{"compound": "AcAlO6SrTi", "space_group": "P42/mmc", "method": "ML-r²SCAN, quasi-harmonic to first order", "average linear CTE at 300 K (r2SCAN) [×10⁻⁶ K⁻¹]": 8.8}
{"compound": "Lu2NiO4", "space_group": "Cccm", "method": "ML-HSE06, on the structure from r²SCAN+U", "clamped-ion dielectric permittivity ε(∞)": 4.08}
{"compound": "Y2Mn2Ga2C", "space_group": "C2/m", "system": "C migration by the vacancy mechanism, path: the easiest", "method": "ML-r²SCAN on a learned potential's paths", "activation energy for migration [eV]": 2.40}
{"compound": "amorphous Sb90Sc10 oxide", "method": "ML-HSE06 hybrid DFT", "remark": "a learned potential made the glass", "predicted band gap including tail states [eV]": 3.52}
{"compound": "BaCd2MoO6", "space_group": "I41/a", "method": "ML-HSE06 hybrid DFT", "remark": "without LO-TO splitting", "ω_max(Γ) [cm-1]": 843}
{"compound": "La3NbO7(101)", "space_group": "Cmcm", "system": "from the bulk band edges", "method": "ML-HSE06 hybrid DFT", "VBM depth below vacuum [eV]": 6.69}
{"compound": "xenon (111) [Fm-3m] on tungsten diselenide (0001) [P63/mmc]", "method": "ML-r²SCAN+rVV10 with HSE06 band edges", "hole barrier from Xe into WSe2 [eV]": -3.01}
{"compound": "GeO10Sn4", "space_group": "P-1", "system": "O self-interstitial (O_i)", "method": "an ML model of the study of a defect (r²SCAN, against HSE06's band edges)", "remark": "further charges may be stable", "energy of formation of the defect with the Fermi energy at the gap centre, in the growth limit that favours it [eV]": 3.61}
{"compound": "MgPd (111) [Pm-3m]/rubidium iodide (100) [Fm-3m] contact", "method": "ML-r²SCAN+rVV10 with HSE06 band edges", "remark": "this method failed a lab check", "barrier height ΦBn [eV]": 1.50}
{"compound": "a-Sn0.36Zn0.33In0.31O1.515", "method": "ML-r²SCAN+rVV10", "remark": "a learned potential made the glass", "gravimetric density [g/cm^3]": 6.48}
{"compound": "AlV4SiS4O4", "space_group": "Cm", "method": "ML-r2SCAN meta-GGA", "modulus of rigidity (G) [GPa]": 52}
{"compound": "IrYZn", "space_group": "Pnma", "method": "ML-r2SCAN meta-GGA", "predicted energy band gap [eV]": 0.00}